Estimated by a model fitted to DFT

Calculations on ScB2(11-20) on top of TiO2(110) (P42/mnm) with surrogate r2SCAN+rVV10 (remark: this method failed a lab check: work of separation) yield a work per unit area to separate the interface into two free surfaces of 1.99 J/m2.
Calculations on NbAu2(11-20) on top of NdRhO3(100) with surrogate r2SCAN+rVV10 (remark: this method failed a lab check: work of separation) yield a work per unit area to separate the interface into two free surfaces of 3.1 J/m2.
With surrogate r2SCAN+rVV10, we obtain for Pm-3m Fe4N(111) on P63/mmc Ru(0001) a work per unit area to separate the interface into two free surfaces of 5.45 J/m2.
Calculations on ZrTe3(001) on top of Zr3Te(100) with surrogate r2SCAN+rVV10 yield a work per unit area to separate the interface into two free surfaces of 2.12 J/m2.
Calculations on Bi2OS2(001) on top of RbBr(100) with surrogate r2SCAN+rVV10 yield a work per unit area to separate the interface into two free surfaces of 0.23 J/m2.
With surrogate r2SCAN+rVV10, we obtain for ScAl3(111) on top of CoAl(110) a work per unit area to separate the interface into two free surfaces of 3.28 J/m2.
With surrogate r2SCAN+rVV10, we obtain for VNi3(101) on top of TiRu(111) a work per unit area to separate the interface into two free surfaces of 5.43 J/m2.
With surrogate r2SCAN+rVV10, we obtain for TiAl3(101) on top of ZrN(100) a work per unit area to separate the interface into two free surfaces of 2.2 J/m2.
Calculations on LaYO3(100) on top of rhombohedral MoS2(0001) with surrogate r2SCAN+rVV10 yield a work per unit area to separate the interface into two free surfaces of 0.5 J/m2.
With surrogate r2SCAN+rVV10, we obtain for a film of W(110) on FeB-structured TiSi(210) (remark: this method has passed no lab check, and failed one on pairs that react) a reversible work per unit area to separate the interface into two free surfaces of 4.19 J/m2.
With surrogate r2SCAN+rVV10, we obtain for body-centered cubic W(110) on top of KLaS2(0001) (remark: this method failed a lab check: work of separation) a work per unit area to separate the interface into two free surfaces of 0.33 J/m2.
With surrogate r2SCAN+rVV10, we obtain for ZrTe2(0001) on top of rhombohedral LaAlO3(0001) (remark: this method failed a lab check: work of separation) a work per unit area to separate the interface into two free surfaces of 0.3 J/m2.
With surrogate r2SCAN+rVV10, we obtain for a film of Rh(111) on TaN(10−10) (tungsten carbide type) (remark: this method has passed no lab check, and failed one on pairs that react) a reversible work per unit area to separate the interface into two free surfaces of 2.84 J/m2.
Calculations on ErMg(110) on top of YMg(100) with surrogate r2SCAN+rVV10 yield a work per unit area to separate the interface into two free surfaces of 2 J/m2.
With surrogate r2SCAN+rVV10, we obtain for Cmcm TiSi2(021) on I41md NbAs(103) a work per unit area to separate the interface into two free surfaces of 2.91 J/m2.
Calculations on Ti3Ge(110) on top of PdAs2(110) with surrogate r2SCAN+rVV10 yield a work per unit area to separate the interface into two free surfaces of 2.7 J/m2.
Calculations on I4/m Ti5Te4(100) on Pnma MoO3(100) with surrogate r2SCAN+rVV10 (remark: this method failed a lab check: work of separation) yield a work per unit area to separate the interface into two free surfaces of 1.16 J/m2.
Calculations on Ta2N(11-2-1) on top of ZrS(001) with surrogate r2SCAN+rVV10 yield a work per unit area to separate the interface into two free surfaces of 1.82 J/m2.
Calculations on TiAl(110) on top of Nb3Al2C(110) with surrogate r2SCAN+rVV10 yield a work per unit area to separate the interface into two free surfaces of 3.46 J/m2.
Calculations on Pm-3m TmAu(100) on I41/amd WB(001) with surrogate r2SCAN+rVV10 yield a work per unit area to separate the interface into two free surfaces of 3.56 J/m2.
Calculations on R-3m Y2C(0001) on Fm-3m Al(111) with surrogate r2SCAN+rVV10 yield a work per unit area to separate the interface into two free surfaces of 2.43 J/m2.
Calculations on Ca4Sb2O(001) on top of InSb(100) with surrogate r2SCAN+rVV10 yield a work per unit area to separate the interface into two free surfaces of 0.71 J/m2.
With surrogate r2SCAN+rVV10, we obtain for P42/nmc HfO2(100) on R-3 CaPtF6(01-12) a work per unit area to separate the interface into two free surfaces of 0.77 J/m2.
With surrogate r2SCAN+rVV10, we obtain for hexagonal YSi2(11-20) on top of ZnSnF6(01-12) (remark: this method failed a lab check: work of separation) a work per unit area to separate the interface into two free surfaces of 0.67 J/m2.